Machine-learning estimates, not calculations

Compound	Space group	System	Method	Remark	Result
monoclinic HfO2	P21/c	F on O's site next to interstitial vanadium (V, which isn't a vacancy)	estimated HSE06 hybrid DFT	shallow levels aren't counted	charge-state transition level (3+/2+) under the CBM 2.68 eV
wurtzite AlN	-	Cl substituting for N adjacent to Ca substituting for Al	surrogate HSE06 hybrid DFT	shallow levels aren't counted	charge-state transition level (0/-) under the CBM 0.31 eV